Crystal  Space group  Functional  Reflectance (450 nm) [%]
SnPtCuSi2  I-4m2  ML-r²SCAN  53
Ca2Si2SbAsIr4  P4mm  ML-r²SCAN  41
Ba2H5  I41/amd  ML-r²SCAN  9
Pu2AuPd2  C2/m  ML-r²SCAN  46
CsAu2  Fd-3m  ML-r²SCAN  33
Hf4SnCo  P4/mcc  ML-r²SCAN  47
CaLa2Mg  Immm  ML-r²SCAN  65
ZnAs3Ga2  C2/m  ML-r²SCAN  35
RhWSb  P4332  ML-r²SCAN  55
ScGe8Sn2  C2/m  ML-r²SCAN  53
Sr2PdBeN  P21/m  ML-r²SCAN  35
Mn8Ga2Al7Sn  P4/nmm  ML-r²SCAN  50
Y2Sc3Sb4  P-3m1  ML-r²SCAN  40
Li4Zn5Cu3Ni2  P63/mmc  ML-r²SCAN  61
CaNi2CuZn2  Cmmm  ML-r²SCAN  54
Mg4GeIrIn2  P-6m2  ML-r²SCAN  52